Approximate values from a learned model for real and hypothetical materials:

tetragonal GaBaCdCsTe₄ [I4̄, #82] by ML-r²SCAN -> cohesive energy 3.0 eV/atom